Surrogate-model predictions

At the ML-r2SCAN+rVV10 level, cubic CoAl2O4 (100) on cubic GaAs (100) shows a work of separation W_sep of 1.87 J m-2.

At the ML-r2SCAN+rVV10 level, trigonal Sc2C (0001) on hexagonal SrPd5 (10-10) shows a work of separation W_sep of 4.2 J m-2.

At the ML-r2SCAN+rVV10 level, cubic TaN (100) on cubic ScAl3 (100) shows a work of separation W_sep of 2.21 J m-2.

At the ML-r2SCAN+rVV10 level, hexagonal Zr2InN (0001) on hexagonal YbSi2 (10-11) shows a work of separation W_sep of 3.2 J m-2.

According to ML-r2SCAN+rVV10, P63/mmc TaS2(0001) on P4/mmm PdHg(110) has a work of separation W_sep of 1 J m-2.

At the ML-r2SCAN+rVV10 level, tetragonal MoSi2 (101) on rhombohedral Ti2O3 (11-20) shows a work of separation W_sep of 1.7 J m-2.

According to ML-r2SCAN+rVV10, cubic KF (100) on orthorhombic AlGaN2 (100) [wurtzite (11-20)] has a work of separation W_sep of 1.22 J m-2.

According to ML-r2SCAN+rVV10, hexagonal Mg (10-11) on cubic Ir (100) has a work of separation W_sep of 4.37 J m-2.

According to ML-r2SCAN+rVV10, R-3m PdCoO2(01-12) on Fm-3m Ag(110) has a work of separation W_sep of 1.54 J m-2.

According to ML-r2SCAN+rVV10, hexagonal AuSn (10-10) on hexagonal Os (10-10) has a work of separation W_sep of 2.92 J m-2.

According to ML-r2SCAN+rVV10, hexagonal Pt2B (0001) on hexagonal Ru (0001) has a work of separation W_sep of 4.42 J m-2.

At the ML-r2SCAN+rVV10 level, rhombohedral SrCN2 (01-12) on orthorhombic Ta3N5 (110) shows a work of separation W_sep of 1.32 J m-2.

At the ML-r2SCAN+rVV10 level, Pm-3m Ti3InN(100) on Cmcm TlI(001) (remark: this method failed a lab check: work of separation) shows a work of separation W_sep of 1.01 J m-2.

According to ML-r2SCAN+rVV10, Fm-3m YH2(111) on R-3m Ti5Al2C3(0001) has a work of separation W_sep of 2.28 J m-2.

According to ML-r2SCAN+rVV10, tetragonal K2MgH4 (001) on rhombohedral TlSbTe2 (10-14) has a work of separation W_sep of 0.3 J m-2.

According to ML-r2SCAN+rVV10, monoclinic MgV2O6 (001) on orthorhombic ZnO2H2 (001) has a work of separation W_sep of 0.97 J m-2.

At the ML-r2SCAN+rVV10 level, Ibam V6Si5(110) on P63/mmc Ti3Al(10-10) shows a work of separation W_sep of 4.09 J m-2.

At the ML-r2SCAN+rVV10 level, orthorhombic CuSe2 (001) on orthorhombic CaTi2O4 (001) shows a work of separation W_sep of 1.81 J m-2.

According to ML-r2SCAN+rVV10, orthorhombic Ag3AsS4 (010) on orthorhombic La3TaO7 (110) has a work of separation W_sep of 0.78 J m-2.

According to ML-r2SCAN+rVV10, Fm-3m Pt(111) on I4/mmm Li2CN2(101) (remark: this method failed a lab check: work of separation) has a work of separation W_sep of 0.98 J m-2.

According to ML-r2SCAN+rVV10, the B-terminated TiB2 (0001) (aluminium diboride type)/Ca (111) interface (remark: this method has passed no lab check, and failed one on pairs that react) has a work of separation W_sep of 3.71 J m-2.

According to ML-r2SCAN+rVV10, cubic GaN (111)A on rhombohedral AgScO2 (0001) has a work of separation W_sep of 1.84 J m-2.

According to ML-r2SCAN+rVV10, the ZnGa2O4 (001) (spinel type)/Li (110) interface (remark: this method failed a lab check: a work of adhesion's change between two substrates) has a work of separation W_sep of 2.09 J m-2.

At the ML-r2SCAN+rVV10 level, cubic Cu (111) on hexagonal ZrTe (10-10) shows a work of separation W_sep of 1.21 J m-2.

At the ML-r2SCAN+rVV10 level, C2/m Lu2Si2O7(110) on P-3m1 SnS2(0001) shows a work of separation W_sep of 0.25 J m-2.

At the ML-r2SCAN+rVV10 level, cubic TiRu (110) on trigonal CaCd2As2 (0001) (remark: this method failed a lab check: work of separation) shows a work of separation W_sep of 1.89 J m-2.

According to ML-r2SCAN+rVV10, tetragonal CoSn2 (100) on hexagonal MoP (10-10) has a work of separation W_sep of 1.49 J m-2.

At the ML-r2SCAN+rVV10 level, cubic Co2MnSn (111) on tetragonal Ni3P (110) shows a work of separation W_sep of 3.8 J m-2.

At the ML-r2SCAN+rVV10 level, I4/mmm TiAl3(101) on I4/mcm CuAl2(110) shows a work of separation W_sep of 2.79 J m-2.

At the ML-r2SCAN+rVV10 level, cubic Fe3O4 (111) on hexagonal Ti3Al (0001) shows a work of separation W_sep of 3.56 J m-2.

At the ML-r2SCAN+rVV10 level, orthorhombic ZrGe2 (021) on cubic LiZnP (110) (remark: this method failed a lab check: work of separation) shows a work of separation W_sep of 0.86 J m-2.

According to ML-r2SCAN+rVV10, monoclinic As2Se3 (010) on rhombohedral RbErS2 (10-14) has a work of separation W_sep of 0.34 J m-2.